Learned estimates of DFT results for real and hypothetical materials:

With ML-r²SCAN+SOC, we obtain for Ba2ScPaAs4 [P2/m, no. 10] a valence spin splitting of 0.00 meV.

With ML-r²SCAN+SOC, we obtain for SnHBrF2 [P21/m, no. 11] a valence spin splitting of 0.00 meV.

With ML-r²SCAN+SOC, we obtain for LiHgSCl [Pmma, no. 51] a valence spin splitting of 0.00 meV.

With ML-r²SCAN+SOC, we obtain for C2H6N2O [P-1, no. 2] a valence spin splitting of 0.00 meV.

With ML-r²SCAN+SOC, we obtain for CuSnI3 [C2/m, no. 12] a valence spin splitting of 0.00 meV.

With ML-r²SCAN+SOC, we obtain for Ac3Be6AlV3N13 [C2, no. 5] a valence spin splitting of 4.05 meV.

With ML-r²SCAN+SOC, we obtain for Ca3In2Te4S2 [R3] a valence spin splitting of 3.75 meV.

Calculations on KFrAl2Br8 [R-3, no. 148] with ML-r²SCAN+SOC yield a valence spin splitting of 0.00 meV.

With ML-r²SCAN+SOC, we obtain for Rb3KTl2H6 [P-3m1, no. 164] a valence spin splitting of 0.00 meV.

With ML-r²SCAN+SOC, we obtain for Mg(NH2)I [Pmma, no. 51] a valence spin splitting of 0.00 meV.

Calculations on Mg2Sn4Bi2Te2O19 [P-42m] with ML-r²SCAN+SOC yield a valence spin splitting of 0.05 meV.

Calculations on LiSrLaTeO6 [F-43m, no. 216] with ML-r²SCAN+SOC yield a valence spin splitting of 0.00 meV.

Calculations on FeAg3AsAuS2O4 [P-1] with ML-r²SCAN+SOC yield a valence spin splitting of 0.00 meV.

Calculations on C8H8N2O2 [C2/m, no. 12] with ML-r²SCAN+SOC yield a valence spin splitting of 0.00 meV.

With ML-r²SCAN+SOC, we obtain for Bi2MgSe4 [Fd-3m, no. 227] a valence spin splitting of 0.00 meV.

With ML-r²SCAN+SOC, we obtain for Na2Pr2B2TeO10 [P21/c, no. 14] a valence spin splitting of 0.00 meV.